# Learned estimates of DFT results for known or invented materials (not simulated directly)

ML-r²SCAN, quasi-harmonic to first order run on Cu3Sr (space group P63/mmc) finished: mean linear thermal expansion at 300 K by r2SCAN = 18.2 10⁻⁶/K
ML-r²SCAN run on BiGe2 (space group Cmcm) finished: mean linear thermal expansion at 300 K = 14.6 ppm/K
ML-r²SCAN+rVV10 run on ordered GeTe0.5Se0.5 (space group Pm) finished: mean linear thermal expansion at 300 K = 12.7 ppm/K
ML-r²SCAN run on Nb6V2Cu3Pd (space group P1) finished: mean linear thermal expansion at 300 K = 8.8 ppm/K
ML-r²SCAN, quasi-harmonic to first order run on PaTcGe (space group P-62m) finished: mean linear thermal expansion at 300 K by r2SCAN = 8.4 10⁻⁶/K
ML-r²SCAN, quasi-harmonic to first order run on Li3Ni2OsO6 (space group C2/c) finished: mean linear thermal expansion at 300 K by r2SCAN = 15.2 10⁻⁶/K
ML-r²SCAN, quasi-harmonic to first order run on CsAlTaSi2N5 (space group Cm) finished: mean linear thermal expansion at 300 K by r2SCAN = 6.0 10⁻⁶/K
ML-r²SCAN+rVV10 run on Al6Zn26Bi2Ir (space group Amm2) finished: mean linear thermal expansion at 300 K = 18.4 ppm/K
ML-r²SCAN, quasi-harmonic to first order run on Zr3P2N2 (space group R-3m) finished: mean linear thermal expansion at 300 K by r2SCAN = 7.6 10⁻⁶/K
ML-r²SCAN run on MoCrC2 (space group P4/mmm) finished: mean linear thermal expansion at 300 K = 6.7 ppm/K
ML-r²SCAN, quasi-harmonic to first order run on CaAlCu5Ag2Ge3 (space group P4/nmm) finished: mean linear thermal expansion at 300 K by r2SCAN = 18.3 10⁻⁶/K
ML-r²SCAN, quasi-harmonic to first order run on ScAs3Se6 (space group P-1) finished: mean linear thermal expansion at 300 K by r2SCAN = 15.6 10⁻⁶/K
ML-r²SCAN, quasi-harmonic to first order run on LiPdRuGa (space group F-43m) finished: mean linear thermal expansion at 300 K by r2SCAN = 13.4 10⁻⁶/K
ML-r²SCAN run on Be3MnPtO6 (space group R-3c) finished: mean linear thermal expansion at 300 K = 5.7 ppm/K
ML-r²SCAN, quasi-harmonic to first order run on Ba2ScIn3O7 (space group Pmmm) finished: mean linear thermal expansion at 300 K by r2SCAN = 12.0 10⁻⁶/K
ML-r²SCAN run on Al9SnO3 (space group P-6m2) finished: mean linear thermal expansion at 300 K = 15.6 ppm/K